# Properties predicted by machine learning (not simulated directly)

ML-HSE06 predicts that the (100) surface of SrTi(VO4)2 (C2/c) (from the bulk band edges) has a VBM depth below vacuum of 8.66 eV.
ML-r2SCAN+U predicts that Cu4Ge9O20 (I4_1/a) has an effective hole mass of 19.0 m₀.
ML-HSE06 gives Ga_Si in Ga2O11Si4 (P-1) (remark: further charges may be stable) a charge-state transition level (0/-1) referenced to the VBM of 1.16 eV.
ML-r2SCAN with HSE06's shift predicts that amorphous Hf63Y30Si7 oxynitride with 32% N (remark: a learned potential made the glass; this method failed a lab check) has an estimated optical band gap (Tauc) of 3.70 eV.
ML-r2SCAN on a learned potential's paths predicts that vacancy-mediated Bi self-diffusion in BiNbO4 (C2/m) (ion charge: 3, path: the easiest) has a migration barrier of 1.81 eV.
ML-r2SCAN+rVV10 predicts that a La2Zr2O7 (110)/Ti6Ge5 (010) junction (remark: this method failed a lab check) has a work of separation of 1.29 J/m2.
ML-r2SCAN with HSE06's shift predicts that melt-quenched amorphous Si–La–Al–O–N (17.6 at.% Si, 15.5 at.% La, 8.8 at.% Al, 30.8 at.% O and 27.3 at.% N) (remark: a learned potential made the glass; this method failed a lab check) has an estimated optical band gap (Tauc) of 4.09 eV.
ML-r2SCAN, quasi-harmonic to first order predicts that TcO2 (Pbca) has a r²SCAN orientation-averaged coefficient of linear thermal expansion at 300 K of 3.9 ×10⁻⁶ K⁻¹.